Estimates, from a fitted model

Table. ML-estimated fundamental gap [eV].
Sr₀.₀₂Ba₀.₉₈O 4.25
monoclinic Bi₄Pb₆.₉₃Sn₀.₀₇Se₁₃ (space group C2/m) 0.25
CoP₃Sn₃ 0.48
VS3 0.92
Rb4Ge3Bi6O17 3.09
In0.89Ga0.11As0.9P0.1 0.60
K₂TeF₂.₂₄Cl₃.₇₆ 2.91
Al₂H₇K 5.12
FeI₃Rb 2.38
O₁₅Rh₂Tm₂V₂Zn₄ 2.02
Ge0.16Ca0.84Se (space group Fm-3m) 2.53
Li2BeSnSe4 2.25
Br₆K₃La 5.19
CeHO 2.05
Si₀.₀₂₆Ge₀.₉₆₆Sn₀.₀₀₆Tl₀.₀₀₂ 0.68
Cl₃O₆WY₃ 3.67
Rb₃Na₀.₄₅Bi₂Cl₈.₅₅ 2.93
Br₂CuH₈I₂N₂ 1.93
Ge₂H₂S₃Sb₂Se₃ 1.83
RbEuZr₀.₀₄Ti₀.₉₆O₄ 3.50
B₁₁Li₄Na₆O₂₄Rb₅ 5.82
Mg₂P₂Sr 2.09
OsP₀.₂Sb₀.₈S 1.13
Bi₃LuS₆ 0.99